Values estimated by a neural network for materials that may not exist (not first-principles results)

ML-DFT (r2SCAN) gives cubic ZrCuAgZn (space group F-43m) an intensity reflection coefficient at 633 nm of 46.8 %.